Values estimated by a neural network (not first-principles results)

alpha-Mg3As2, germanium at the arsenic position (GeAs); ML-r2SCAN+rVV10, against HSE06's band edges; deepest defect level measured from the nearest band edge: 0.79 eV
Y6Zr3W3N16 (space group Pm), germanium at the zirconium position (GeZr); ML-r2SCAN, against HSE06's band edges; deepest defect level measured from the nearest band edge: 0.386 eV